Estimates, from a fitted model

# ML-estimated static dielectric constant ε_s; ML-estimated formation energy [eV/atom]
FeYS3: 18, -1.5
Ti6Pb9Se2O27: 78, -2.0
Ce2O6SrZn: 23, -3.2
NaSrP3O9: 6.9, -2.7
Ta6Nd3Cs3H2O22: 46, -3.0
SrPr2MnO6: 21, -3.1
Sc4Zn3Ba3O12 (I4/mcm, No. 140): 18, -3.1
Sr2Zn0.03Mn0.97MoO6: 30, -2.7
P-31c NdCrWO6: 20, -2.8
MnPO3: 8, -2.4
PdCuNa2Se4: 14, -0.59
SrHfSi3O9 (P-6c2, No. 188): 7.8, -3.4
InMn2TaO6: 20, -2.4
PbTi0.79Hf0.21O3: 140, -2.6
Ag2Ge4O9: 9, -1.6
NaTi2BiS6: 43, -1.1
CaMn0.92Al0.16Si1.92O2.4Se3.6: 9, -1.8
Mn3SrCs6Cl14: 6.8, -2.2
Mo3Al2O12: 6.3, -2.4
LuDyO3: 19, -3.9
LuBr3: 6.7, -2.1
Hf3Nd2K2O10: 24, -3.5
Ti5MgK2O12: 21, -3.1
K4BeF6: 6.0, -3.2
LaNdO3: 29, -3.7
AlPO7: 3.6, -1.9
MgSrO2: 12, -3.0
SnCuO3: 11, -1.4
Sn2V2Ca9O10: 13, -2.7
Rb2NaAsSe4: 9, -0.9
Sn2Ca5P6: 16, -1.0
Ba2VInLa0.036O5.808S0.242: 23, -2.7